Machine-learning estimates, not calculations

Crystal & Space group & Case & Functional & Remark & (3+/+) thermodynamic transition level above the valence band edge [eV] \\
\hline
wurtzite GaN & P63mc & I on N's site next to Te on N's site & ML-HSE06 & shallow levels aren't counted & 2.55 \\